Surrogate-model predictions

With estimated r2SCAN+rVV10, we obtain for the MgCu2-type YNi2(100)/polar orthorhombic ZrO2(100) interface (remark: this method failed a lab check: work of separation) a work of separation W_sep of 2.4 J m-2.
Calculations on the tetragonal Nb5Ge3(110)/cubic FeNi3(100) interface with estimated r2SCAN+rVV10 yield a work of separation W_sep of 4.8 J m-2.
Calculations on an Al(001)/MnP-structured NiSi(111) stack with estimated r2SCAN+rVV10 (remark: this method has passed no lab check, and failed one on pairs that react) yield a work of separation W_sep of 2.7 J m-2.
Calculations on the orthorhombic NiSi(001)/A15 Nb3Au(100) interface with estimated r2SCAN+rVV10 yield a work of separation W_sep of 4.2 J m-2.
Calculations on the orthorhombic MoP2(010)/rhombohedral Fe2O3(01-12) interface with estimated r2SCAN+rVV10 (remark: this method failed a lab check: work of separation) yield a work of separation W_sep of 1 J m-2.
With estimated r2SCAN+rVV10, we obtain for the B1 ThSe(100)/hexagonal Cr2AlC(10-10) interface a work of separation W_sep of 1.2 J m-2.
Calculations on the 3C-Ag(100)/hexagonal Zr5Al3C(0001) interface with estimated r2SCAN+rVV10 yield a work of separation W_sep of 2.6 J m-2.
Calculations on a Ni(001)/zabuyelite-structured Li2CO3(001) stack with estimated r2SCAN+rVV10 (remark: this method failed a lab check: a work of adhesion's change between two substrates) yield a work of separation W_sep of 0.6 J m-2.
Calculations on Pb(111) on SnO(001) (litharge structure) with estimated r2SCAN+rVV10 (remark: this method failed a lab check: a work of adhesion's change between two substrates) yield a work of separation W_sep of 0.4 J m-2.
Calculations on the tetragonal TiAl3(112)/trigonal SiO2(10-10) interface with estimated r2SCAN+rVV10 (remark: this method failed a lab check: work of separation) yield a work of separation W_sep of 2.9 J m-2.
With estimated r2SCAN+rVV10, we obtain for Pm-3m MgAg(110) on Fm-3m KBr(110) (remark: this method failed a lab check: work of separation) a work of separation W_sep of 0.4 J m-2.
Calculations on the cubic ScPt3(100)/hexagonal VB2(10-12) interface with estimated r2SCAN+rVV10 yield a work of separation W_sep of 4.7 J m-2.